According to ML-HSE06 on a learned potential's paths, interstitial sodium diffusion in NaBr·H$_{2}$O [Cmcm] (ion charge: 1, path: the easiest) has a migration barrier of 0.21 eV. At the ML-r²SCAN on a learned potential's paths level, lithium vacancy diffusion in Li$_{2}$CdSiSe$_{2}$S$_{2}$ [C2] (ion charge: 1, path: the easiest) shows a migration barrier of 0.53 eV. According to ML-HSE06 on a learned potential's paths, thallium vacancy diffusion in Tl$_{2}$ZnSiS$_{4}$ [Pmn2$_{1}$] (ion charge: 1, path: the easiest) has a migration barrier of 0.44 eV. According to ML-r²SCAN on a learned potential's paths, tin vacancy diffusion in SnMn [Pm-3m] (path: the easiest) has a migration barrier of 0.31 eV.